* Sr2Pt2Si (space group C2/c), (100) surface plane: ML-r2SCAN+rVV10 γ_surf 0.9 J/m^2